Formula	Method	Remark	Predicted Eg (Tauc) [eV]
amorphous 64.2Al2O3–19.3B2O3–16.5SiO2 (mol%)	ML-r²SCAN with HSE06's shift	a learned potential made the glass; this method failed a lab check	6.11
a-Ge49Sb28S16Te7	ML-r²SCAN with HSE06's shift	a learned potential made the glass; this method failed a lab check	0.29
a-Si10Sb10Se71Te9	ML-r²SCAN with HSE06's shift	a learned potential made the glass; this method failed a lab check	1.26
amorphous Si57Al43 oxynitride with 36% N	ML-r²SCAN with HSE06's shift	a learned potential made the glass; this method failed a lab check	5.34
a-Al0.48Y0.37Si0.15O0.63N0.63	ML-r²SCAN with HSE06's shift	a learned potential made the glass; this method failed a lab check	4.08
a-Hf0.79La0.21O0.948N0.632	ML-r²SCAN with HSE06's shift	a learned potential made the glass; this method failed a lab check	3.39
a-Hf32Se62Te6	ML-r²SCAN with HSE06's shift	a learned potential made the glass; this method failed a lab check	2.06
a-As34Sb31In15Se20	ML-r²SCAN with HSE06's shift	a learned potential made the glass; this method failed a lab check	0.33
a-Ge52In35Bi13	ML-r²SCAN with HSE06's shift	a learned potential made the glass; this method failed a lab check	0.32
a-Na0.56Ge0.25B0.19O0.748N0.211	ML-r²SCAN with HSE06's shift	a learned potential made the glass; this method failed a lab check	3.91
amorphous 57.5B2O3–23.6HfO2–18.9TiO2 (mol%)	ML-r²SCAN with HSE06's shift	a learned potential made the glass; this method failed a lab check	4.68
amorphous Nb81Ca13P6 oxynitride with 65% N	ML-r²SCAN with HSE06's shift	a learned potential made the glass; this method failed a lab check	2.86
amorphous Al26Te4S70	ML-r²SCAN with HSE06's shift	a learned potential made the glass; this method failed a lab check	1.98
a-Al0.64Zr0.36O0.177N1.002	ML-r²SCAN with HSE06's shift	a learned potential made the glass; this method failed a lab check	3.25
a-Ge14Sn8Se78	ML-r²SCAN with HSE06's shift	a learned potential made the glass; this method failed a lab check	1.49
amorphous 92Al2O3–6Y2O3–2B2O3 (mol%)	ML-r²SCAN with HSE06's shift	a learned potential made the glass; this method failed a lab check	5.75
amorphous Mo40Te32Pb28 oxide	ML-r²SCAN with HSE06's shift	a learned potential made the glass; this method failed a lab check	3.66
amorphous 76.5TeO2–20.4Al2O3–3.1Na2O (mol%)	ML-r²SCAN with HSE06's shift	a learned potential made the glass; this method failed a lab check	3.81
a-As24Sb27Se49	ML-r²SCAN with HSE06's shift	a learned potential made the glass; this method failed a lab check	1.18
amorphous 61B2O3–23Ta2O5–16Al2O3 (mol%)	ML-r²SCAN with HSE06's shift	a learned potential made the glass; this method failed a lab check	5.20
a-S23Ge11Se66	ML-r²SCAN with HSE06's shift	a learned potential made the glass; this method failed a lab check	1.77
a-Ba12Se70Te18	ML-r²SCAN with HSE06's shift	a learned potential made the glass; this method failed a lab check	1.20
amorphous 60.1SiO2–20.3B2O3–19.6Ta2O5 (mol%)	ML-r²SCAN with HSE06's shift	a learned potential made the glass; this method failed a lab check	5.28
a-Si0.39La0.36B0.15Zr0.1O0.873N0.582	ML-r²SCAN with HSE06's shift	a learned potential made the glass; this method failed a lab check	3.94
amorphous 55.1SiO2–23.2Al2O3–11.6B2O3–10.1Li2O (mol%)	ML-r²SCAN with HSE06's shift	a learned potential made the glass; this method failed a lab check	6.74
a-Si0.67Hf0.33O1.128N0.581	ML-r²SCAN with HSE06's shift	a learned potential made the glass; this method failed a lab check	4.37
amorphous 83HfO2–8.2Al2O3–8.8La2O3 (mol%)	ML-r²SCAN with HSE06's shift	a learned potential made the glass; this method failed a lab check	5.58
a-Si0.63Al0.27B0.1O1.32N0.33	ML-r²SCAN with HSE06's shift	a learned potential made the glass; this method failed a lab check	5.85
a-B15Te85	ML-r²SCAN with HSE06's shift	a learned potential made the glass; this method failed a lab check	0.69
amorphous C67Mg33 oxide	ML-r²SCAN with HSE06's shift	a learned potential made the glass; this method failed a lab check	6.29
a-Sb16P11Ge11Se62	ML-r²SCAN with HSE06's shift	a learned potential made the glass; this method failed a lab check	1.61
amorphous 52TiO2–15.6Nb2O5–32.4SiO2 (mol%)	ML-r²SCAN with HSE06's shift	a learned potential made the glass; this method failed a lab check	4.27